Compound, Theory, Remark, Estimated E_Tauc [eV]
Se47Te39Al14 glass, ML-r2SCAN with HSE06's shift, a learned potential made the glass; this method failed a lab check, 0.79